Output of a DFT surrogate for possibly hypothetical materials (not simulated directly)

ML-DFT (r2SCAN) predicts that CrRh7 [Fm-3m] has a reflectance (550 nm) of 78.0 %. ML-hybrid DFT (HSE06) gives AlGaSrS₄ [Fddd] a predicted least direct gap of 4.16 eV. ML-DFT (r2SCAN) predicts that Cr₃TiSrAs₅ [R3̄m] has a magnetisation of 0.348 T. ML-DFT (r2SCAN) predicts that a (001)-oriented surface of RhAg₂Cl₅ [Cmcm] has a tensile surface stress averaged over directions of 0.14 N/m. ML-r2SCAN+rVV10 predicts that melt-quenched amorphous Si₁₆S₈₄ (at.%) (remark: a learned potential made the glass) has a mean coordination of 2.3. ML-r2SCAN+rVV10 gives the P6₃mc CdS (0001)A/C2/c LuNbO₄ (110) interface an interface dipole of 0.84 eV. ML-DFT (r2SCAN) gives ScCo2In [Pmma] a lowest plasma frequency of 2.08 eV. ML-DFT (r2SCAN) predicts that RbNaGeO3 [Pna21] has a widest phonon gap of 138 cm-1.